Learned estimates of DFT results for materials that may not exist.

C8H24Cl4O20P4 [C2/c] | ML-r2SCAN+rVV10 | effective mass of electrons 6 m0
SrLa5Au2N6 [P4/mmm], (001)-oriented surface | ML-r2SCAN | surface energy per unit area 0.7 J m⁻²
cubic TmTl(100)/rhombohedral AlF3(11-20) Schottky contact | ML-r2SCAN+rVV10 with HSE06 band edges (remark: this method failed a lab check; 4f levels left out) | Schottky barrier to the conduction band 2.4 eV
Sr6Zn2Ge6Pd [Cccm] | ML-r2SCAN | formation energy from the elements -0.7 eV atom⁻¹